ML-DFT-r2SCAN gives the crystalline Re$_{3}$Sc/amorphous Al$_{2}$O$_{3}$ interface (remark: a learned potential made the glass; this method failed a lab check) an effective metal work function of 3.9 eV.

ML-HSE06 with spin–orbit coupling predicts that an In$_{0.0625}$Al$_{0.75}$Ga$_{0.1875}$N/Ga$_{0.875}$Al$_{0.125}$N heterostructure grown on Al$_{0.5625}$Ga$_{0.4375}$N(10$\bar{1}$0) (remark: this method failed a lab check) has a barrier height for holes going from In$_{0.0625}$Al$_{0.75}$Ga$_{0.1875}$N to Al$_{0.125}$Ga$_{0.875}$N of -0.4 eV.